ML-r2SCAN meta-GGA predicts that SnScNaN₂O₈(011) surface (space group No. 19) has a surface energy of 0.3 J m-2. ML-r2SCAN meta-GGA gives ordered Hf₀.₅Zr₀.₅Ga₃(100) surface (space group No. 107) a surface energy of 1.3 J m-2.